ML-DFT (r2SCAN) predicts that ScFe2Ir4W (P3m1) has a lowest free-carrier plasma energy of 2.1 eV.
ML-DFT (r2SCAN) gives a neutral iron vacancy defect (Vac(Fe)) in Zr2CuFe3 (R-3m) a vacancy-induced change in total magnetic moment of 1.24 Bohr magnetons.
ML-DFT (r2SCAN) gives Sr3CdGeN4 (Pnna) a zero-point vibrational energy of 51 meV atom⁻¹.
ML-r2SCAN+rVV10 predicts that BaAcO2Br (I4mm) has a hole effective mass in the ab plane of 1.7 m_0.
ML-r2SCAN shifted to the HSE06 gap gives PuMg3ZrSiN6 (P2/m) a static electronic birefringence of 0.3.
ML-r2SCAN+rVV10 predicts that SrSn2Bi2 (Cmcm) has a binding energy per atom relative to free atoms (SOC included) of 2.8 eV per atom.
ML-r2SCAN+rVV10 predicts that YScSb4As2 (Pbcm) has an interband imaginary permittivity ε″ at 1.5 eV of 25.
ML-DFT (r2SCAN) predicts that Lu2Al3P2S7F13 (R3) has a magnetic moment per atom of 0.00 Bohr magnetons per atom.
ML-r2SCAN+rVV10 gives BeZn3Cd3HgSe8 (P31c) a vibrational contribution to the free energy at 600 K of -189 meV atom⁻¹.
ML-DFT (r2SCAN) predicts that SPt6Zn2 (C2/m) has an ε2 at 633 nm of 24.
ML-DFT (r2SCAN) gives Ti8Al14Ge2Au (P-3m1) an energy of the lowest plasmon mode of 17 eV.
ML-DFT (r2SCAN) predicts that MnPt2Au6 (C2/m) has a max. atomic-sphere spin moment ms of 4.2 Bohr magnetons.
ML-r2SCAN+U predicts that Al6Zn3SiGe2O18 (R3m) has a predicted hydrostatic deformation potential of the lowest direct gap (dE/d ln V) of -6.9 eV.
ML-DFT (r2SCAN) predicts that Zn4Si2PbSO12 (I4/mmm) has a hole polaron stabilization energy of 296 meV.
ML-DFT (r2SCAN) predicts that Al6CoC4 (Cmcm) has an interband imaginary permittivity ε″ at 2 eV of 8.
ML-DFT (r2SCAN) gives Ti8Fe3Ni11Mo2 (Pmm2) a vibrational contribution to the free energy at 1000 K of -342 meV atom⁻¹.
ML-r2SCAN+rVV10 gives La3Ge2AuSe8 (Pm) (calculated at 300 K) a lattice heat diffusivity of 0.5 mm²/s.
ML-DFT (PBEsol) gives Zr7Hf2As6 (P4332) a density of 8.3 g/cm^3.
ML-DFT (r2SCAN) gives SrSi2O5 (P-1) an effective hole mass for density of states calculations of 6 m_0.
ML-DFT (r2SCAN) predicts that Na4ScSbO6 (C2) (calculated at 300 K) has an ω at 90% κph accumulation of 204 cm⁻¹.
ML-DFT (r2SCAN) predicts that Ba2SrAs2S (P-6m2) has an elastic tensor component C13 of 24 GPa.
ML-DFT (r2SCAN) predicts that YAg2Sn2B4Pd13 (C2) has an interband imaginary permittivity ε″ at 1 eV of 37.
ML-DFT (r2SCAN) predicts that Au2NiCu (P21/m) has an energy of the lowest plasmon mode of 16 eV.
ML-DFT (r2SCAN) predicts that Bi2InO6 (P42/mnm) has an interband imaginary permittivity ε″ at 0.75 eV of 2.1.
ML-r2SCAN+rVV10 gives AgPS3 (C2/m) an energy of the next conduction band above the lowest one of 0.2 eV.
ML-r2SCAN+rVV10 predicts that a Ni (110)/CuGaS2 (110) junction has a minimum interfacial distance of 2.2 Å.
ML-DFT (r2SCAN) predicts that Sc2MgAg (P4/mmm) has a L* (CIELAB colour) of 77.
ML-DFT (r2SCAN) predicts that NbAlB (Cmcm) has a reflectance at the dip minimum of 41 %.
ML-hybrid DFT (HSE06) predicts that antisite nitrogen on the oxygen sublattice (N(O)) in CaSi6ON8 (Imm2) (remark: further charges may be stable) has a (0/-) defect level below the bottom of the conduction band of 4.1 eV.
ML-DFT (r2SCAN) predicts that WMn4C2 (Cmcm) has a modulus of elasticity in tension of 249 GPa.
ML-r2SCAN+rVV10 predicts that PdPtGa2 (P4/mmm) has a cohesive energy Ec of 4.7 eV per atom.
ML-r2SCAN+rVV10 shifted to the HSE06 gap gives K8SrTe3I22 (P312) a real part of the complex refractive index at 589 nm of 2.7.